Surrogate-model predictions for possibly hypothetical materials

ML-r2SCAN run on monoclinic Cr2Er2C3 [C2/m, monoclinic] finished: bulk modulus = 157 GPa
ML-r²SCAN+rVV10 run on tetragonal ZnSnAs2(110)/trigonal Se(10-10) (remark: this method failed a lab check) finished: work of separation = 0.44 J/m²
ML-r²SCAN+rVV10 with HSE06 band edges run on Pm-3m NdHg(111) on P-3m1 La2O2Se(0001) (remark: this method failed a lab check; 4f levels left out) finished: electron barrier = 0.69 eV
ML-r2SCAN run on a-ZrO2 covered by CoSi3 (remark: a learned potential made the glass; this method failed a lab check) finished: effective work function = 3.92 eV
ML-r2SCAN run on monoclinic ScGe2O7N [P2/c, monoclinic] finished: electronic permittivity = 3.21
ML-r2SCAN run on trigonal Ni4NdCu [P-3m1, trigonal] finished: plasma frequency = 3.10 eV
ML-r²SCAN+U run on DyMnO3 [P63cm] finished: shear modulus = 78 GPa
ML-r2SCAN run on tetragonal SnSc2 [I4/mcm, tetragonal] finished: resistivity at 300 K = 54 μΩ cm